Co<sub>2</sub>SrSi<sub>2</sub> in I4/mmm, #139 | ML-r²SCAN, quasi-harmonic to first order | mean linear thermal expansion coefficient at 300 K from r2SCAN 10.3 ppm/K
InCdPS in R3m, #160, Br atom occupying a S lattice site | ML-HSE (remark: further charges may be stable) | ε(0/−1) − E<sub>v</sub> 1.90 eV
GaN channel with an a-Lu<sub>0.5</sub>Sr<sub>0.5</sub>O<sub>0.91</sub>N<sub>0.23</sub> dielectric | ML-r²SCAN with hybrid band edges (remark: a learned potential made the glass; this method failed a lab check) | CBM of Lu<sub>0.5</sub>Sr<sub>0.5</sub>O<sub>0.91</sub>N<sub>0.23</sub> relative to GaN 0.85 eV
SnRb<sub>2</sub>I<sub>4</sub>F<sub>2</sub> in C2/m, #12 | ML-r²SCAN+rVV10 | average electron effective mass 0.48 mₑ
SrZr<sub>x</sub>Ti<sub>1−x</sub>O<sub>3</sub> (x = 0.5)/NaSbO<sub>3</sub> interface, pseudomorphic on La<sub>0.5</sub>Y<sub>0.5</sub>Al<sub>0.25</sub>Sc<sub>0.75</sub>O<sub>3</sub>(001) | an ML model of a dielectric-dependent hybrid+SOC (remark: this method failed a lab check) | VBM of SrZr<sub>0.5</sub>Ti<sub>0.5</sub>O<sub>3</sub> relative to NaSbO<sub>3</sub> 0.53 eV
Cs<sub>2</sub>Te<sub>2</sub> in Immm, #71 | ML-r²SCAN+rVV10 (remark: without LO-TO splitting) | highest-frequency Γ mode without LO–TO splitting 171 cm^-1
amorphous Si<sub>0.5</sub>Y<sub>0.5</sub>O<sub>x</sub> | ML-r²SCAN (remark: a learned potential made the glass) | formation energy -3.38 eV atom⁻¹
Cu(001) on TiAl-terminated Ti<sub>3</sub>AlN(111) | ML-r²SCAN+rVV10 (remark: this method failed a lab check) | ideal work of separation 4.09 J/m^2
film of cubic MgTe<sub>2</sub>(110) on SnSe(010) (Cmcm) | ML-r²SCAN+rVV10 with HSE06 band edges | VBM of MgTe<sub>2</sub> relative to SnSe -0.65 eV
amorphous Al<sub>0.68</sub>Si<sub>0.17</sub>Ba<sub>0.12</sub>Sr<sub>0.03</sub>O<sub>x</sub> | ML-r²SCAN+rVV10 (remark: a learned potential made the glass) | modulus of elasticity in tension 96 GPa
Ta12Ti9MnCu7 in P4/nmm | ML-GGA-PBEsol | electrical resistivity at 300 K 51 μΩ·cm
Gd<sub>9</sub>Sm<sub>3</sub>O<sub>8</sub> in Cm, #8 | ML-r²SCAN+rVV10 | modulus of elasticity in shear 49 GPa
IrCu7 in Fm-3m | ML-r²SCAN | modulus of elasticity in shear 61 GPa
ordered ZnTe<sub>0.25</sub>S<sub>0.75</sub> in P-43m, #215, migration of the Zn interstitial, ion charge: 2, path: the easiest | ML-r²SCAN on a learned potential's paths | E<sub>mig</sub> 0.46 eV
AlMg<sub>4</sub>Ge<sub>11</sub>Se<sub>24</sub> in R3, #146 | ML-r²SCAN+rVV10 | bulk modulus K 31.9 GPa
MoO(SeO3) in P21/c | ML-r²SCAN+U | modulus of elasticity in shear 31.5 GPa
amorphous Ge–Sb–Te–Se (25 at.% Ge, 20 at.% Sb, 27 at.% Te and 28 at.% Se) | ML-r²SCAN with HSE06's shift (remark: a learned potential made the glass; this method failed a lab check) | estimated E<sub>g</sub> (Tauc) 0.74 eV
Ca6SSe5 in C2/m, at 300 K | ML-r²SCAN+rVV10 | lattice thermal conductivity without isotope scattering 11.0 W m⁻¹ K⁻¹
MgAg<sub>2</sub>GeSe<sub>4</sub> in Pc, #7, (110) face | ML-r²SCAN+rVV10 | γ<sub>surf</sub> 0.41 J/m^2
In<sub>x</sub>Al<sub>1−x</sub>As (x = 0.25)/In<sub>0.8125</sub>Al<sub>0.1875</sub>As<sub>0.5625</sub>Sb<sub>0.4375</sub> interface, pseudomorphic on In<sub>0.625</sub>Ga<sub>0.375</sub>P(110) | ML-HSE06+SOC (remark: this method failed a lab check) | VBM of In<sub>0.25</sub>Al<sub>0.75</sub>As relative to In<sub>0.8125</sub>Al<sub>0.1875</sub>As<sub>0.5625</sub>Sb<sub>0.4375</sub> -1.12 eV
Y4Sc2Ti6Mn9V3 in I4/mmm | ML-r²SCAN | heat of formation -0.04 eV atom⁻¹
NiTiSi in Pnma, #62, (210) face | ML-RPBE | energy of adsorption of CO (GGA-RPBE) -1.60 eV
AuSn<sub>2</sub>Li<sub>3</sub>Se<sub>4</sub> in C2/c, #15 | ML-r²SCAN | ε<sub>elec</sub> from r2SCAN 9.4
Sc<sub>2</sub>Nb<sub>2</sub>C<sub>3</sub> in I4/mmm, #139 | ML-r²SCAN | heat of formation -0.65 eV atom⁻¹